Task: estimate the ML-r²SCAN+rVV10 result for amorphous Te54Si46 oxynitride with 10% N (remark: a learned potential made the glass).
Answer: energy of formation ΔE_f -1.82 eV per atom